Surrogate-model predictions

4H-SiC, Na atom occupying a Si site next to interstitial Co; ML-predicted HSE06 (remark: shallow levels aren't counted); transition level below conduction band (+2/+1) 2.89 eV
monoclinic HfO2, first-neighbour pair formed by the V_O defect and Li occupying one Hf site; ML-estimated HSE06 (remark: shallow levels aren't counted); transition level below conduction band (+1/-1) 4.37 eV
β-Si3N4, H_i defect as a nearest neighbour of substitutional Ga on the N site; ML-HSE06 (remark: shallow levels aren't counted); transition level below conduction band (+1/0) 2.79 eV
alpha-Al2O3, Se on the O site paired with a F interstitial; surrogate HSE06 (remark: shallow levels aren't counted); +2/+1 thermodynamic level below the CBM 6.89 eV
α-quartz SiO2 (P3221), As on O's site next to S on O's site; ML-HSE06 (remark: shallow levels aren't counted); +2/+1 level below the conduction band minimum 6.27 eV
silicon, extra, interstitial Mn atom beside substitutional C on the Si sublattice; surrogate HSE06 (remark: shallow levels aren't counted); transition level below conduction band (+1/0) 0.3 eV